Neural-network predictions for real and hypothetical materials (not first-principles results)

[an ML model of a learned potential] amorphous Si77Sr20Y3 oxynitride with 13% N: density = 2.93 g/cm³
[an ML model of a learned potential] amorphous As33Te37Se30: density = 4.93 g/cm³
[an ML model of a learned potential] a-Ga–As–Te–Se (6 at.% Ga, 17 at.% As, 50 at.% Te and 27 at.% Se): density = 5.16 g/cm³
[an ML model of a learned potential] a-Ge–As–S (11 at.% Ge, 50 at.% As and 39 at.% S): density = 3.50 g/cm³
[an ML model of a learned potential] a-YSiTiON (20 at.% Y, 16.5 at.% Si, 1.9 at.% Ti, 51.1 at.% O and 10.5 at.% N): density = 4.12 g/cm³
[an ML model of a learned potential] amorphous La44Al41Si15 oxide: density = 4.54 g/cm³
[an ML model of a learned potential] a-Ge–Si–Se (4 at.% Ge, 9 at.% Si and 87 at.% Se): density = 3.79 g/cm³
[an ML model of a learned potential] a-Si–Sb–S (7 at.% Si, 19 at.% Sb and 74 at.% S): density = 2.94 g/cm³
[an ML model of a learned potential] a-SiLaScON (19.9 at.% Si, 15.3 at.% La, 3.1 at.% Sc, 49.9 at.% O and 11.7 at.% N): density = 4.45 g/cm³
[an ML model of a learned potential] amorphous Si13Ga14Se73: density = 3.87 g/cm³
[an ML model of a learned potential] a-Ge–As–Sb–Se (20 at.% Ge, 3 at.% As, 36 at.% Sb and 41 at.% Se): density = 5.19 g/cm³
[an ML model of a learned potential] amorphous silicon aluminum magnesium oxide (Al/(Si+Al+Mg) = 0.14, Mg/(Si+Al+Mg) = 0.08): density = 2.28 g/cm³
[an ML model of a learned potential] amorphous silicon lanthanum oxide (La/(Si+La) = 0.03): density = 2.30 g/cm³
[an ML model of a learned potential] amorphous Si52Ta48 oxynitride with 35% N: density = 5.18 g/cm³
[an ML model of a learned potential] amorphous silicon strontium yttrium oxide (Sr/(Si+Sr+Y) = 0.25, Y/(Si+Sr+Y) = 0.14): density = 3.30 g/cm³
[an ML model of a learned potential] amorphous Sb36As9Se55: density = 5.08 g/cm³
[an ML model of a learned potential] a-SiMgTiON (20.7 at.% Si, 8.1 at.% Mg, 8.1 at.% Ti, 57.3 at.% O and 5.7 at.% N): density = 2.77 g/cm³
[an ML model of a learned potential] amorphous Se78Al22 oxide: density = 3.47 g/cm³
[an ML model of a learned potential] a-As–Sb–Te–Se (34 at.% As, 9 at.% Sb, 8 at.% Te and 49 at.% Se): density = 4.59 g/cm³
[an ML model of a learned potential] amorphous Si70Sr21Ti9 oxynitride with 24% N: density = 3.06 g/cm³
[an ML model of a learned potential] amorphous aluminum silicon titanium oxide (Si/(Al+Si+Ti) = 0.39, Ti/(Al+Si+Ti) = 0.1): density = 2.60 g/cm³
[an ML model of a learned potential] amorphous Te9Sb3Se88: density = 4.36 g/cm³
[an ML model of a learned potential] amorphous Y52Si41Sc7 oxynitride with 24% N: density = 4.22 g/cm³
[an ML model of a learned potential] amorphous Ge16Te77Sb7: density = 5.55 g/cm³